1. amorphous scandium yttrium silicon oxide (Y/(Sc+Y+Si) = 0.32, Si/(Sc+Y+Si) = 0.32): an ML model of a learned potential density 3.9 g/cm³
2. BaCaIn8Te14 (Pmn21): ML-r²SCAN+rVV10 hole mass 1.2 m_e
3. K2LiInF6 (P-1): ML-DFT-r2SCAN electronic permittivity by r2SCAN 2.1
4. P42/mnm SnO2(100) on P63/mmc BN(0001): ML-r²SCAN+rVV10 with HSE06 band edges valence offset (film less substrate) -2.3 eV
5. Na2HgGe2S6 (Pmmm): ML-r²SCAN+rVV10 shear modulus 11 GPa
6. Cu3VO5 (C2/m), at 300 K: ML-r²SCAN+U isotopically pure lattice thermal conductivity 4 W/(m K)
7. Pt(001) on Ti-ended Ti2SnC(0001) (211 MAX structure): ML-r²SCAN+rVV10 (remark: this method failed a lab check) work of separation 6.3 J/m²
8. As2TeSe6 (C2/m), (20-3) slab: an ML model of the study of adsorption in HSE06+D4 (starting from r²SCAN's structures) adsorption energy of F by HSE06+D4 0.6 eV
9. K4MgTi4P2N5 (Immm), (010) slab: an ML model of the study of adsorption in HSE06 (starting from r²SCAN's structures) adsorption energy of H by HSE06 -0.1 eV
10. amorphous Si0.207C0.793:H (42 at.% H, 1.890 g/cc): ML-r²SCAN+rVV10 (remark: a learned potential made the glass) formation energy 0.1 eV/atom
11. SnSe monolayer in contact with Co (0001): ML-r²SCAN+rVV10 unrelaxed work of separation 2.3 J/m²
12. VIrAl (Pmmm): ML-DFT-r2SCAN shear modulus 117 GPa
13. Ni2In on 6H-SiC(000-1): ML-DFT-r2SCAN interface energy 0.7 J/m²
14. trigonal SnS2 (0001) with a SiO2 (101) (P41212) overlayer: ML-r²SCAN+rVV10 (remark: this method failed a lab check) work of separation 0.8 J/m²
15. amorphous Mg0.9B0.1O1.05/GaN insulator-semiconductor interface: ML-r²SCAN with hybrid band edges (remark: a learned potential made the glass; this method failed a lab check) electron barrier 1.3 eV
16. amorphous Si83N17 oxide: ML-r²SCAN+rVV10 (remark: a learned potential made the glass) density 2.4 g/cm³